Task: estimate the ML-DFT-r2SCAN result for LaHfTl (P-62m, #189).
Answer: compression modulus 66 GPa

Q: What does ML-DFT-r2SCAN give for La2CaZrO6 (C2, #5) (remark: without LO-TO splitting)?
A: The top zone-centre optical mode is 621 1/cm.

Task: estimate the ML-r2SCAN+rVV10 result for a-Al0.45Hf0.3Ti0.25O1.77 (remark: a learned potential made the glass).
Answer: ΔEf -3.41 eV atom⁻¹

Q: What does ML-DFT-PBEsol give for the (010) face of Ta5B6 (Cmmm, #65)?
A: The surface energy σ is 3.59 J/m2.

Task: estimate the ML model of the study of a defect (r2SCAN+rVV10, against HSE06's band edges) result for interstitial Cu in GaTe (C2/m) (remark: further charges may be stable).
Answer: ΔEf of the defect at midgap under optimal growth conditions for its formation 1.27 eV

Q: What does ML-r2SCAN+rVV10 give for the (0001) face of ordered Rb0.75Na0.25F (R-3m, #166)?
A: The VBM depth below vacuum is 5.66 eV.

Task: estimate the ML-DFT-r2SCAN result for K3TeO3F3 (Cmmm, #65) (at 300 K).
Answer: κL (isotopically pure) 1.04 W/m·K

Task: estimate the ML-DFT-r2SCAN result for La10CdIn2PbS20 (Fd-3m, #227) (at 300 K).
Answer: κL (isotopically pure) 1.37 W/m·K

Task: estimate the ML model of the study of adsorption in HSE06+D4 (starting from r2SCAN's structures) result for the (210) face of Zr3TaC4 (Pm-3m, #221).
Answer: HSE06-D4 adsorption energy of CO -1.86 eV

Q: What does ML-DFT-r2SCAN give for the (001) surface of KGaBr4 (Pnma)?
A: The VBM depth below vacuum is 7.55 eV.

Task: estimate the ML-r2SCAN+rVV10 result for the (10-2) surface of InRhO2(OH)2 (Pm).
Answer: VBM depth below vacuum 4.84 eV

Task: estimate the ML-r2SCAN+rVV10 result for B7H14ClNS2Sn (P-1, #2).
Answer: compression modulus 10.5 GPa

Q: What does ML-r2SCAN+rVV10 with HSE06 band edges give for Hf (0001)/Ga2Se3 (010) (remark: this method failed a lab check)?
A: The electron Schottky barrier is 0.70 eV.

Q: What does ML-DFT-HSE06 give for the (2-1-12) surface of MgHfCl6 (P-31c) (from the bulk band edges)?
A: The VBM depth below vacuum is 9.05 eV.

Q: What does ML-r2SCAN+rVV10 give for Ag5AuSe4 (C2/m, #12)?
A: The intraband plasma frequency is 1.44 eV.

Task: estimate the ML model of a learned potential result for a-Si0.73Al0.2Sr0.07O1.83.
Answer: mass per unit volume 2.43 g/cm³

Q: What does ML-DFT-r2SCAN give for CaNi3Se4 (I4, #79) (remark: without LO-TO splitting)?
A: The top zone-centre optical mode is 278 1/cm.

Q: What does ML-r2SCAN+rVV10 give for a graphite contact to monolayer PdS2?
A: The unrelaxed separation energy per unit area is 0.31 J/m2.

Task: estimate the ML-r2SCAN+rVV10 result for KRbNi3Se4 (Fddd, #70).
Answer: valence-band hole effective mass 1.80 m_e

Task: estimate the ML-DFT-r2SCAN result for a single niobium impurity atom in bcc Ge.
Answer: impurity solution energy relative to its pure element 0.95 eV

Task: estimate the ML-DFT-PBEsol result for PtTi3N2 (P63/mmc).
Answer: modulus of rigidity (G) 116 GPa

Task: estimate the ML-r2SCAN+rVV10 result for HfSi (110)/NiS (02-21) (remark: this method failed a lab check).
Answer: W_sep 2.49 J/m2

Task: estimate the ML-DFT-HSE06 result for the (110) surface of PtIn2Zr2S6 (P21) (from the bulk band edges).
Answer: VBM depth below vacuum 5.37 eV

Q: What does ML-RPBE give for the (100) surface of BaBiO3 (Fm-3m)?
A: The CO adsorption energy (RPBE) is -0.47 eV.

Q: What does ML-HSE06+SOC give for the interface of Al0.375Ga0.625P0.6875Sb0.3125 with Ge, pseudomorphic on Si0.5Ge0.5(001) (remark: this method failed a lab check)?
A: The conduction band offset ΔEc (positive if lower in Al0.375Ga0.625P0.6875Sb0.3125) is 0.01 eV.

Q: What does ML-DFT-HSE06 give for the (10-14) face of ordered Sr0.5Ca0.5SnO3 (R-3, #148) (from the bulk band edges)?
A: The VBM depth below vacuum is 7.54 eV.

Task: estimate the ML-r2SCAN+rVV10 result for ordered MgSiAs0.5P1.5 (C2, #5).
Answer: κL (avg., isotopically pure, 300 K, r2SCAN-BTE) 19.5 W/m·K

Task: estimate the ML-DFT-HSE06 result for CrCu3Au12 (P4/mmm, #123).
Answer: estimated band-gap energy 0.00 eV

Q: What does ML-PBEsol+U give for SrAgF5 (C2/c)?
A: The static relative permittivity is 7.7.

Q: What does ML-DFT-r2SCAN give for the (10-14) face of TaAl4ZnMo15 (R-3m, #166)?
A: The E_vac − EF is 4.16 eV.

Task: estimate the ML-DFT-r2SCAN result for a-Fe0.55B0.37C0.08 (remark: a learned potential made the glass).
Answer: density (d) 6.75 g/cm³

Q: What does ML-DFT-r2SCAN give for YAlCF2 (P3m1, #156) (at 300 K)?
A: The κL (isotopically pure) is 8.3 W/m·K.